Surrogate-model predictions for real and hypothetical materials (not simulated directly).

Calculations on InSn2Se4 (C2/m) with ML-HSE yield an estimated band gap of 0.00 eV.
With ML-r²SCAN, we obtain for Mg4Ta3NbZn4O18 (#165) a m_h* of 3.16 m₀.
With ML-r²SCAN, we obtain for As9CO19 (Pc) a B_0 of 19.7 GPa.
Calculations on NiRhPd4 (C2/m) with ML-r²SCAN yield a plasma frequency of 5.53 eV.
Calculations on Rb2PuO2Br4 (#15) with ML-HSE yield an estimated band gap of 2.25 eV.
With ML-HSE06 + SOC, we obtain for GaP0.25Sb0.75/In0.0625Al0.9375As0.5625Sb0.4375 on InP(001) (remark: this method failed a lab check) a barrier height for electrons going from GaP0.25Sb0.75 to In0.0625Al0.9375As0.5625Sb0.4375 of 0.10 eV.
Calculations on the I-4 ZnGa2S4(100)/P2_1/c HfO2(11-1) interface with ML-r2SCAN+rVV10 (remark: this method failed a lab check) yield a work of separation of 0.58 J/m2.
Calculations on the P6/mmm AlB2(10-11)/Fm-3m HfO2(111) interface with ML-r2SCAN+rVV10 (remark: this method failed a lab check) yield a work of separation of 1.28 J/m2.
With ML-r2SCAN+rVV10, we obtain for the (10-1) C20H13NO2 surface (#2) an ionization potential of 5.18 eV.
Calculations on a Rh3Te2 contact on α-Ga2O3(0001) with ML-r2SCAN with HSE06 band edges (remark: this method failed a lab check) yield an E_c − E_F at the interface of 2.11 eV.
Calculations on the (101) Sc2Ta3Ti2GaB8 surface (#99) with ML-r²SCAN yield a γ_surf of 2.80 J/m2.
With ML-r²SCAN, we obtain for Nb2V3MoW13 (Immm) a plasma frequency of 6.20 eV.
With ML-r²SCAN, we obtain for Ti6Nb2SnBi5 (#12) a shear elastic modulus of 44.5 GPa.
Calculations on NbV2Al (#131) with ML-r²SCAN yield a formation enthalpy of -0.17 eV/atom.
With ML-r²SCAN, we obtain for the (101) surface plane of SrBiS(BS3) (#62) (from the bulk band edges) an ionization potential of 6.13 eV.
Calculations on RuAl(110) on Pd2Si(10−11) (Fe2P structure) with ML-r2SCAN+rVV10 (remark: this method failed a lab check) yield a work of separation of 3.18 J/m2.